Task: estimate the ML-r2SCAN+rVV10 result for Fm-3m CsF(110) on P63mc PbI2(0001) (remark: this method failed a lab check).
Answer: work of separation 0.15 J/m2